Learned estimates of DFT results for known or invented materials (not calculations).

Calculations on CuMg(SeO3)2 in P21/c with ML-r2SCAN meta-GGA yield an estimated least direct gap of 1.45 eV.